Approximate values from a learned model for possibly hypothetical materials.

Crystal & Symmetry & Functional & Threshold energy for direct absorption of 1 per micrometer [eV] \\
\hline
Cl6 Ge1 K2 Pb1 & R3 & ML-r²SCAN+rVV10 shifted to the HSE06 gap & 3.53 \\
MgAu2F8 & C2/m & ML-r²SCAN+rVV10 shifted to the HSE06 gap & 4.24 \\
Fe2 Lu1 O6 Sb1 & R3 & ML-r²SCAN+U shifted to the HSE06 gap & 3.17 \\
Cs3 Rb1 Sn2 Zn2 & Pm & ML-r²SCAN shifted to the HSE06 gap & 1.13 \\
Cl1 Cs2 I5 Pa1 & I4mm & ML-r²SCAN+rVV10 shifted to the HSE06 gap & 4.25 \\
Mn1 Na2 S1 Se2 & C2/m & ML-r²SCAN shifted to the HSE06 gap & 1.09 \\
La1 Nd1 O12 Sc2 Se2 & P2/m & ML-r²SCAN+U shifted to the HSE06 gap & 4.76 \\
As2 Ba1 Ca2 & P-3m1 & ML-r²SCAN+rVV10 shifted to the HSE06 gap & 2.33 \\
KMg4Tl2AgS8 & P1 & ML-r²SCAN shifted to the HSE06 gap + spin-orbit coupling & 2.09 \\
Bi3 In1 O6 & R3m & ML-r²SCAN shifted to the HSE06 gap + spin-orbit coupling & 2.93 \\
CaZrF6 & Cmme & ML-r²SCAN shifted to the HSE06 gap & 8.95 \\
K2NiF4-type Sr$_{2}$MnO$_{4}$ & - & ML-r²SCAN+U shifted to the HSE06 gap & 2.59 \\